Machine-learning estimates, not calculations

Within ML-estimated r2SCAN+rVV10, P63/mmc PtSb(10-10) on P42/mnm TaO2(110) is found to have a work of separation of 0.73 J/m².